Please note that all values here are machine-learned estimates of the indicated method's results, not actual calculations or measurements. Some random noise has been added.

For the bulk-to-interface transfer energy (dopant energy at the best interface site minus that in the semiconductor) of a substitutional antimony atom sitting between the Sc₅Si₃ film and the SiGe (100) surface (remark: an idealized interface), ML-r2SCAN meta-GGA yields -0.82 eV.
Here the energy of segregation (dopant at the optimal interface site minus dopant in the semiconductor) for an extra sodium atom between lattice sites at the a-Ga₂O₃/Si (100) interface (remark: an idealized interface; a learned potential made the glass) is given by ML-r2SCAN meta-GGA as -3.7 eV.
System: substitutional bismuth on the Si site at the boundary between Si (110) and a film of Zn (hcp) (remark: an idealized interface); functional: ML-r2SCAN meta-GGA; dopant segregation energy (positive if the dopant prefers the semiconductor interior to every interface site): -1.38 eV.
ML-r2SCAN meta-GGA puts the solute segregation energy (energy with the dopant at its preferred interface site less that with it in the semiconductor) for the tungsten interstitial at the Ge (100) face beneath a layer of a-SiO₂ (remark: an idealized interface; a learned potential made the glass) at -0.99 eV.
For the tellurium-on-Si substitution at the boundary between Si (100) and a film of Sn (remark: an idealized interface), ML-r2SCAN meta-GGA gives the interface segregation energy as -1.7 eV.
